# Learned estimates of DFT results for materials that may not exist

ML-r2SCAN+rVV10 predicts that Pt$_3$HfS$_8$ in P$\bar{3}$m1 has a hole effective mass of 1.27 m_0.